Machine-learning estimates, not calculations

* beta-SiC, antimony substituting for silicon paired with antimony substituting for carbon (Sb_Si–Sb_C): ML-HSE06 (remark: shallow levels aren't counted) transition level ε(+1/+2) measured from the VBM 2.05 eV